At the ML-r2SCAN+rVV10 level, the orthorhombic YGe3(010)/tetragonal TaAs(001) interface, lattice match 2 (remark: this method failed a lab check) shows an ideal work of separation of 4.3 J m⁻².

At the ML-r2SCAN+rVV10 with HSE06 band edges level, the PdBi2/1L antimonene contact (remark: this method failed a lab check) shows an electron injection barrier of 0.6 eV.

According to ML-r2SCAN+rVV10 and HSE06, MnC6N2H4Br2 [P21] has a static dielectric constant ε0 of 4.6.

According to ML-r2SCAN with HSE06 band edges, a Nd-on-Sr substitution in SrSiN2 [P21/c] (in the growth environment that most promotes this defect) (remark: further charges may be stable) has an energy of defect formation with the Fermi level at the gap centre of 0.3 eV.

According to ML-r2SCAN with HSE06 band edges, ErZn12 on a 4H-SiC(000-1) substrate (remark: this method failed a lab check; 4f levels left out) has an electron injection barrier of 2.6 eV.

At the ML-DFT (r2SCAN) level, Cs2AgLuF6 [Fm-3m] shows an effective mass of electrons of 0.5 m_e.

At the ML-r2SCAN with HSE06 band edges level, a S-on-P substitution in BaCuSi2P3 [P21/m] (in the growth environment that most promotes this defect) (remark: further charges may be stable) shows an energy of defect formation with the Fermi level at the gap centre of 1.4 eV.

According to ML-r2SCANh, Bi2Sc4O9 [P1] has a static dielectric constant ε0 of 19.

At the ML-DFT (r2SCAN) level, Ni2SnP [Pnma] shows a modulus of rigidity of 57 GPa.

At the ML-DFT (r2SCAN) level, a neutral C vacancy in GeSn3C4 [Cm] (C-rich) shows a formation enthalpy of 0.8 eV.

According to ML-r2SCAN with HSE06 band edges, YRh5 on a 3C-SiC(100) substrate (remark: this method failed a lab check) has an electron injection barrier of 0.6 eV.

According to ML-DFT (r2SCAN), a Ca2ZnCuN(100) slab [P4/mmm] has a surface energy γ of 0.8 J m⁻².

According to ML-hybrid DFT (HSE06), a-Ga–Si–Sb–Te–S (10 at.% Ga, 23 at.% Si, 22 at.% Sb, 33 at.% Te and 12 at.% S) (remark: a learned potential made the glass) has an estimated Eg (without band tails) of 1.6 eV.

According to ML-hybrid DFT (HSE06), a-La-Si-O-N (cation ratio La:Si = 64:36, N/(N+O) = 0.26) (remark: a learned potential made the glass) has an estimated electronic gap counting tail states of 4.0 eV.

At the ML-hybrid DFT (HSE06) level, Ni6Cu4Be5TiSn4S20 [I-4] shows a formation energy per atom of -0.7 eV per atom.

At the ML model of the study of a defect (r2SCAN+rVV10, against HSE06's band edges) level, interstitial H in Al4Sb3As [Pmn21] (remark: further charges may be stable) shows a mid-gap defect formation energy in the most favourable chemical-potential limit of 1.4 eV.

At the ML-hybrid DFT (HSE06) level, Li9CrN5 [Cmce] shows an estimated E_gap of 2.2 eV.

According to ML-r2SCAN+rVV10, OsSb16Si16Nb47 [P1] has an estimated E_gap of 0.0 eV.

At the ML-r2SCAN+rVV10 with HSE06 band edges level, the Zr-terminated CaZrO3(010) (orthorhombic perovskite type)/Au(111) interface shows an electron injection barrier of 3.0 eV.

According to ML-hybrid DFT (HSE06), GdInI [Pc] has an estimated E_gap of 0.0 eV.

At the ML-r2SCAN with hybrid band edges level, the amorphous Zr0.8Y0.2O1.9/Si3Ge interface (remark: a learned potential made the glass; this method failed a lab check) shows a conduction-band offset (insulator minus the semiconductor) of 1.5 eV.

According to ML-r2SCAN+rVV10, amorphous Si57Y33Ta10 oxide (remark: a learned potential made the glass) has a Young's modulus E of 83 GPa.

At the ML-DFT (r2SCAN) level, a BiTlSiO5(010) slab [P21/c] shows an ionization potential (IP) of 7.0 eV.

At the ML model of a learned potential level, amorphous Si10Sb20Te70 shows a ρ_mass of 5.5 g cm⁻³.